Estimates from a network trained on simulations (not calculations).

## monoclinic AgCa₂I₅ [C2/m], (510)-oriented surface, from the bulk band edges
ML-HSE06 results
ionization potential (IP): 6.70 eV

## Ca2Mg8Al15Sb3Te16 [P2], (001) surface, from the bulk band edges
ML-r2SCAN results
ionization potential (IP): 4.68 eV

## rhombohedral YCe₃Na₄S₈ [R-3m], (10-110)-oriented surface, from the bulk band edges
ML-r²SCAN+rVV10 results
ionization potential (IP): 3.50 eV

## NdAsO4 [I41/a], (101) surface, from the bulk band edges
ML-HSE06 results
remark: 4f levels left out
ionization potential (IP): 7.01 eV

## GdIn3O6 [P21/c], (10-1) surface, from the bulk band edges
ML-r2SCAN results
ionization potential (IP): 6.52 eV

## tetragonal Al₂GeTe [I-42d], (001)-oriented surface, from the bulk band edges
ML-r²SCAN+rVV10 results
ionization potential (IP): 5.22 eV

## rhombohedral BaSiF₆ [R-3m], (11-20)-oriented surface, from the bulk band edges
ML-HSE06 results
ionization potential (IP): 10.33 eV

## triclinic TaFeO₄ [P-1], (101)-oriented surface, from the bulk band edges
ML-r²SCAN+U results
ionization potential (IP): 7.54 eV

## orthorhombic BiCu₄BaSbS₆ [P222₁], (101)-oriented surface, from the bulk band edges
ML-r2SCAN results
ionization potential (IP): 4.57 eV

## BaGe2F6 [C2/c], (201) surface, from the bulk band edges
ML-HSE06 results
ionization potential (IP): 7.14 eV

## hexagonal Ru₂Mg₄LiH₁₃ [P6₃/mmc], (10-11)-oriented surface, from the bulk band edges
ML-HSE06 results
ionization potential (IP): 6.24 eV

## tetragonal ZrSb₄O₈ [P-4b2], (001)-oriented surface, from the bulk band edges
ML-r²SCAN+rVV10 results
ionization potential (IP): 5.55 eV

## tetragonal Fe₂Cu₂Sr₃O₅S₂ [I4/mmm], (001)-oriented surface, from the bulk band edges
ML-r2SCAN results
ionization potential (IP): 4.94 eV

## monoclinic WCaO₄ [P2/c], (011)-oriented surface, from the bulk band edges
ML-r2SCAN results
ionization potential (IP): 6.24 eV

## monoclinic AgPdS₂O₈ [C2/m], (10-1)-oriented surface, from the bulk band edges
ML-HSE06 results
ionization potential (IP): 8.42 eV

## triclinic BiRbClF₃ [P-1], (010)-oriented surface, from the bulk band edges
ML-r2SCAN results
ionization potential (IP): 6.89 eV